| compound | symmetry | system | method | remark | result |
|---|---|---|---|---|---|
| Mg8Zn16Te3Se7S14 | C2/c, no. 15 | tellurium-site nitrogen (NTe) | ML-r2SCAN with HSE06 band edges | further charges may be stable | acceptor ionization energy (0/1-) 0.28 eV |
| monolayer PbI2 on Pb(111) | - | - | ML-r2SCAN+rVV10 | - | ideal work of separation (unrelaxed) 0.25 J m⁻² |
| Ni2Sn2Pt2O9 | I41/a, no. 88 | - | ML-r2SCAN+U | - | hole mass 4.1 m_e |
| Nb3Pt(111)/Cs2SnCl6(111) stack | - | - | ML-r2SCAN+rVV10 with HSE06 band edges | this method failed a lab check | Φ_Bn 0.06 eV |
| (In,Dy)O_x-inserted amorphous SiO2/HfO2 (inserted cations: 75% In, 25% Dy) | - | - | ML-r2SCAN | a learned potential made the glass; this method failed a lab check; the HfO2 is largely crystalline | ΔV_T -0.197 V |
| TbGa4Ag | F-43m, no. 216 | (111) face | ML-RPBE | - | C adsorption energy (RPBE) 3.17 eV |
| Cs2Ca3Cd6P3F11 | Cm, no. 8 | temperature: 300 | ML-r2SCAN | - | mean κ_lat at 300 K with no phonon–isotope scattering (r2SCAN phonon BTE) 1.03 W m-1 K-1 |
| Cd6TePb3S2O18 | C2/m, no. 12 | neutral missing oxygen atom (VO), under oxygen-rich conditions | ML-r2SCAN | - | defect formation energy 1.97 eV |